Machine-learning estimates, not calculations

4H-SiC, Zn on the C sublattice and a single F atom replacing C on neighbouring sites | ML-estimated HSE06 (remark: shallow levels aren't counted) | ε(+1/0) referenced to the valence band edge: 1.8 eV
monoclinic HfO2, complex of Mo replacing a Hf atom and W on the Hf site | ML-predicted HSE06 | binding energy with pair and constituents neutral: 0.05 eV
2H-MoS2 (P63/mmc), C on S's site next to Ge on Mo's site | estimated HSE06 | stabilization energy of the pair in C_S(-1) + Ge_Mo(-1) → C_S–Ge_Mo(-2): 0.33 eV
YOF (R-3m), mobile interstitial Pt, q = 0, rhombohedral | ML-estimated r2SCAN | long-range migration barrier: 1.44 eV